# Surrogate-model predictions (not first-principles results)

With ML-r²SCAN, we obtain for a neutral Ag vacancy in Ag7B4W [Fm-3m] (Ag-rich) a defect formation energy of 0.38 eV.

Calculations on Si(001) covered by Mo3Ga with ML-r2SCAN with HSE06 band edges (remark: this method failed a lab check) yield an electron barrier height of 0.47 eV.

Calculations on Ta2Ru3Ge2 [#160] with ML-HSE yield an E_form of -0.54 eV per atom.

Calculations on InAs0.4375P0.5625/In0.125Al0.875As0.8125P0.1875 on GaAs(001) with ML-HSE06 + spin-orbit coupling (remark: this method failed a lab check) yield a valence band discontinuity ΔEv (positive if higher in InAs0.4375P0.5625) of 0.53 eV.